ML-r2SCAN+U shifted to the HSE06 gap predicts that BSn2F11 [#5] has a refractive index at 589 nm of 1.47.
ML-r2SCAN shifted to the HSE06 gap gives K9Rb3NbAs3O16 [#62] a refractive index at 589 nm of 1.66.
ML-r2SCAN+U shifted to the HSE06 gap predicts that Cs2KUBr6 [#225] has a refractive index at 589 nm of 1.74.
ML-r2SCAN+U+rVV10 shifted to the HSE06 gap predicts that Fe(H3PO4)2(H2PO4)2 [#2] has a refractive index at 589 nm of 1.58.
ML-r2SCAN shifted to the HSE06 gap predicts that Sr4GeZr3O12 [#2] has a refractive index at 589 nm of 2.01.
ML-r2SCAN+rVV10 shifted to the HSE06 gap gives Na5TaWSe8 [#5] a refractive index at 589 nm of 3.17.
ML-r2SCAN+rVV10 shifted to the HSE06 gap gives K2CuRhBr6 [P-3m1] a refractive index at 589 nm of 2.37.
ML-r2SCAN+rVV10 shifted to the HSE06 gap predicts that AgMg2InS4 [#121] has a refractive index at 589 nm of 2.30.
ML-r2SCAN shifted to the HSE06 gap gives Ni2HfTcO6 [Fm-3m] a refractive index at 589 nm of 2.44.
ML-r2SCAN+rVV10 shifted to the HSE06 gap gives Rb2Na2HgAs2 [#166] a refractive index at 589 nm of 3.03.
ML-r2SCAN shifted to the HSE06 gap + SOC predicts that NaPaOS2 [#123] has a refractive index at 589 nm of 2.98.
ML-r2SCAN+rVV10 shifted to the HSE06 gap gives ordered Ba0.8Ca0.2Cl2 [#87] a refractive index at 589 nm of 1.74.
ML-r2SCAN shifted to the HSE06 gap + SOC predicts that RbBi2SbO6 [#146] has a refractive index at 589 nm of 2.29.
ML-r2SCAN shifted to the HSE06 gap gives lithium metathiogermanate [#36] a refractive index at 589 nm of 2.21.
ML-r2SCAN+rVV10 shifted to the HSE06 gap predicts that I2H8Cl3CuN [#2] has a refractive index at 589 nm of 1.95.
ML-r2SCAN+rVV10 shifted to the HSE06 gap gives C28H32ClCdN8O4 [#82] a refractive index at 589 nm of 1.77.
ML-r2SCAN+U shifted to the HSE06 gap predicts that Y2Nb4O13 [#14] has a refractive index at 589 nm of 2.25.
ML-r2SCAN+U shifted to the HSE06 gap gives Ca2NiMoO6 [#148] a refractive index at 589 nm of 2.41.
ML-r2SCAN+rVV10 shifted to the HSE06 gap gives F7H4Ag2N6 [#19] a refractive index at 589 nm of 1.83.
ML-r2SCAN+rVV10 shifted to the HSE06 gap predicts that Na2SnBaS4 [#82] has a refractive index at 589 nm of 2.19.
ML-r2SCAN+rVV10 shifted to the HSE06 gap gives Ca2Cu2CeSe5 [#1] a refractive index at 589 nm of 3.14.
ML-r2SCAN+U shifted to the HSE06 gap gives Mg2Ti3V(PTe4)6 [#1] a refractive index at 589 nm of 3.42.
ML-r2SCAN+rVV10 shifted to the HSE06 gap gives ZnN4H8Te [#4] a refractive index at 589 nm of 2.01.
ML-r2SCAN shifted to the HSE06 gap gives Hf2(PO4)2(MoO4) [#9] a refractive index at 589 nm of 1.79.